Output of a DFT surrogate (not calculations):

ML-r2SCAN+rVV10 run on Sn(100)/1L Bi2Se3 contact finished: unrelaxed work of separation = 0.40 J/m²
ML-r2SCAN+rVV10 run on Ca2N/1L HfSe2 contact finished: unrelaxed work of separation = 1.83 J/m²
ML-r2SCAN+rVV10 run on Cd(10-10)/1L h-BN contact finished: unrelaxed work of separation = 0.31 J/m²
ML-r2SCAN+rVV10 run on IrTe2/1L ZrS2 contact finished: unrelaxed work of separation = 0.28 J/m²
ML-r2SCAN+rVV10 run on monolayer SnSe2 on Tl(10-10) finished: unrelaxed work of separation = 0.69 J/m²
ML-r2SCAN+rVV10 run on PdBi2/1L MoSe2 contact finished: unrelaxed work of separation = 0.36 J/m²
ML-r2SCAN+rVV10 run on CuZn(110)/1L WS2 contact finished: unrelaxed work of separation = 0.53 J/m²
ML-r2SCAN+rVV10 run on As(0001)/1L Sb2Te3 contact finished: unrelaxed work of separation = 0.29 J/m²
ML-r2SCAN+rVV10 run on W(110)/1L WSe2 contact finished: unrelaxed work of separation = 1.26 J/m²
ML-r2SCAN+rVV10 run on Pt3Sn(111)/1L ZrS2 contact finished: unrelaxed work of separation = 1.05 J/m²
ML-r2SCAN+rVV10 run on monolayer BiOI on Pt(100) finished: unrelaxed work of separation = 0.97 J/m²
ML-r2SCAN+rVV10 run on monolayer MoSi2N4 on Ni(110) finished: unrelaxed work of separation = 0.78 J/m²
ML-r2SCAN+rVV10 run on monolayer MoTe2 on TaC(100) finished: unrelaxed work of separation = 0.81 J/m²
ML-r2SCAN+rVV10 run on Au(100)/1L WSSe (Se side down) contact finished: unrelaxed work of separation = 0.67 J/m²
ML-r2SCAN+rVV10 run on Al(111)/1L GeS contact finished: unrelaxed work of separation = 0.58 J/m²
ML-r2SCAN+rVV10 run on HfTe2/1L InSe contact finished: unrelaxed work of separation = 0.26 J/m²